# A fitted model's guesses (not simulated directly)

ML-DFT (r2SCAN) run on amorphous Cu79Hf21 (remark: a learned potential made the glass) finished: formation energy = -0.06 eV/atom
ML-DD-RSH-CAM run on SnGeN₂ in Pna2₁, silicon on the germanium site (remark: further charges may be stable) finished: E(+1/0) - E_VBM = 0.01 eV
ML-hybrid DFT (HSE06) run on Sr₆ZrO₈ in Fm3̄m, niobium on the zirconium site (remark: further charges may be stable) finished: E(+1/0) - E_VBM = 4.39 eV
ML-HSE06 on a learned potential's paths run on lanthanum ferrite in Pnma, oxygen hopping between interstitial positions, ion charge: -2, path: the easiest finished: migration barrier = 0.75 eV